Learned estimates of DFT results for real and hypothetical materials (not simulated directly).

Within ML-r2SCAN, quasi-harmonic to first order, rhombohedral K$_{3}$Ag$_{2}$F$_{4}$ in R$\bar{3}$m is found to have a mean linear thermal expansion coefficient at room temperature from r2SCAN of 31 ×10⁻⁶ K⁻¹.
monoclinic C$_{11}$H$_{14}$S$_{3}$BrO$_{6}$ in P2$_{1}$ was studied in ML-r2SCAN+rVV10, where its m$_{e}$* equals 13 m0.